A fitted model's guesses for materials that may not exist.

formula; space group; system; functional; remark; result
orthorhombic Ca2SnO4(111)/tetragonal Bi2O2Se(112) interface, coincidence cell 3; -; -; ML-r2SCAN+rVV10 with HSE06 band edges; -; valence offset (film less substrate) -1.8 eV
interface between YPt3 and InGaP2(001); -; -; ML-r2SCAN with HSE06 band edges; this method failed a lab check; electron barrier 0.8 eV
TiO2-doped SiO2 glass (4 mol% TiO2); -; -; ML-r²SCAN; a learned potential made the glass; static dielectric constant 3.9
Mg2InGaGe2N6; #33; -; ML-r²SCAN; -; electronic permittivity by r2SCAN 5.1
amorphous Si81B19 oxynitride with 10% N; -; -; ML-r2SCAN with HSE06's shift; "a learned potential made the glass; this method failed a lab check"; estimated Tauc gap 6.5 eV
Sc2CrTi2S6; #2; -; ML-r²SCAN; -; energy of formation -1.7 eV/atom
B2Hf2O7; C2/m; Hf on B's site, in the growth that favours it most; ML-r2SCAN with HSE06 band edges; further charges may be stable; formation energy with Fermi level in mid gap 1.0 eV
junction between AlxGa1−xP (x = 0.625) and MgS on Al0.875Ga0.125P(110); -; -; ML-HSE06 + SOC; this method failed a lab check; electron barrier from the first layer into the second 0.3 eV
NiSi2(111)/arsenene monolayer contact; -; -; ML-r2SCAN+rVV10; -; unrelaxed work of separation 0.7 J/m²
amorphous Zr74Ti16Si10 oxide; -; -; ML-r2SCAN with HSE06's shift; "a learned potential made the glass; this method failed a lab check"; estimated Tauc gap 4.5 eV
MgZr4N5; #87; -; ML-GGA-PBEsol; -; phonon-limited resistivity at 300 K 16 μΩ cm
magnesium tungstate; #13; (11-1) slab, from the bulk band edges; ML-HSE; -; ionization energy 8.9 eV
amorphous SiO2/HfO2 with a mixed-oxide dipole layer (75% Ga, 25% Rb); -; -; ML-r²SCAN; "a learned potential made the glass; this method failed a lab check; the HfO2 is largely crystalline"; threshold shift -0.56 V
tetragonal Cr5B3(001)/tetragonal BaHCl(001) interface; -; -; ML-r2SCAN+rVV10 with HSE06 band edges; this method failed a lab check; electron barrier 1.1 eV
Mg5ZnO6; #12; zinc on the magnesium site (Zn_Mg), under the most favorable growth conditions for the defect; ML-r2SCAN with HSE06 band edges; further charges may be stable; formation energy with Fermi level in mid gap 0.2 eV
amorphous In50Ge50 oxide; -; -; ML-r²SCAN; a learned potential made the glass; static dielectric constant 12
Pm-3m Cu3Au(111) on R-3m Sb2Te3(0001); -; -; ML-r2SCAN+rVV10 with HSE06 band edges; this method failed a lab check; electron barrier -0.3 eV
Al85Pd15 glass; -; -; ML-r²SCAN; a learned potential made the glass; density 4.2 g/cm³
Ti2Pd3 on GaAs(001); -; -; ML-r²SCAN; -; interface energy 0.4 J/m²
Ba2Pd5B4; C2/m; -; ML-r²SCAN; -; estimated band gap 0.0 eV
Zr6MnGe2; #189; -; ML-r²SCAN; -; energy of formation -0.5 eV/atom
As(0001)/TiS3 monolayer contact; -; -; ML-r2SCAN+rVV10 with HSE06 band edges; this method failed a lab check; electron barrier 0.3 eV
iodine in hexagonal close-packed cobalt at 750 K; -; -; ML-r²SCAN; -; free energy of segregation to grain boundaries -1.1 eV
GaTeSe3; #14; temperature: 300 K; ML-r2SCAN+rVV10; -; isotopically pure lattice thermal conductivity 0.8 W/(m K)
amorphous Co69Si31 oxide; -; -; ML-r2SCAN+rVV10; a learned potential made the glass; density 4.1 g/cm³
U(BCl4)3; #226; -; ML-r²SCAN; -; mean electron mass 19 m_e
Co29Fe15Si11B45 glass; -; -; ML-r²SCAN; a learned potential made the glass; formation energy 0.0 eV/atom
Ta3ZnN; Cmcm; -; ML-r²SCAN; -; plasma frequency 3.3 eV
Rb3NpO4(ONa)2·Na2O; #14; -; ML-r²SCAN; -; hole mass 7 m_e
Al3Zr gate electrode on a-HfO2, with 2 O/nm² at the interface; -; -; ML-r²SCAN; "a learned potential made the glass; this method failed a lab check"; effective work function 3.6 eV
Zr4Ge3TeO16; #119; (001) slab; an ML model of the study of adsorption in HSE06+D4 (starting from r2SCAN+rVV10's structures); -; adsorption energy of CO by HSE06+D4 -0.6 eV
La4PdO7; #12; -; ML-HSE06, on the structure from r2SCANh; -; electronic permittivity in HSE06 4.6